Approximate values: calculated results with some random noise added.

With approximate DFT-r2SCAN, the binding energy (positive if they attract) (Al_C(-1) + S_C(+2) → Al_C–S_C(+1)) for Al on C's site next to S on C's site in C (Fd-3m) is about 2.89 eV.
Next is a complex of hafnium-site silicon and a vacancy on the oxygen sublattice in baddeleyite-type HfO₂, where approximate PBE0 puts the binding energy (positive if they attract) (Si_Hf(0) + v_O(+2) → Si_Hf–v_O(+2)) at 1.4 eV.
The table lists the approximate DFT-HSE06 binding energy (positive if they attract) (P_Si(+1) + v_Si(-1) + e⁻ → P_Si–v_Si(-1)) for a complex of silicon-site phosphorus and a vacancy on the silicon sublattice in 3C-SiC (F4̄3m, no. 216) (remark: P_Si–v_Si can rearrange into a lower defect; v_Si can rearrange into a lower defect) as 0.9 eV.
In the approximate DFT-r2SCAN description of a complex of aluminum at a substitutional site and fluorine in an interstitial position in diamond cubic Si, the binding energy (positive if they attract) (Al_Si(-1) + F_i(+1) → Al_Si–F_i(0)) is about 1.29 eV.
[approximate DFT-HSE06] The binding energy (positive if they attract) (F_S(0) + v_S(-1) → F_S–v_S(-1)) for a complex of sulfur-site fluorine and a vacancy on the sulfur sublattice in 2H-MoS₂ is 0.3 eV.
With approximate DFT-r2SCAN, the binding energy (positive if they attract) (C_Ga(+1) + Ca_Ga(0) → C_Ga–Ca_Ga(+1)) for a complex of gallium-site carbon and gallium-site calcium in wurtzite GaN is about 2.18 eV.
According to approximate DFT-HSE06, the binding energy (positive if they attract) (Fermi level at the conduction band's bottom) for a complex of gallium-site tin and a native oxygen interstitial in β-Ga₂O₃ (C2/m, no. 12) equals 1.27 eV.
The binding energy (positive if they attract) (Fermi level at the conduction band's bottom) obtained with approximate DFT-HSE06 for a complex of arsenic-site silicon and hydrogen in an interstitial position in zinc blende BAs is -0.4 eV.
If approximate DFT-HSE06 is used for a complex of aluminum-site gallium and aluminum-site gallium in θ-Al₂O₃ (C2/m, no. 12) (remark: some electrons of Ga_Al–Ga_Al(-2) may be the host's own; the host may rearrange around Ga_Al–Ga_Al(-2)), the resulting binding energy (positive if they attract) (Fermi level at the conduction band's bottom) is about 0.0 eV.
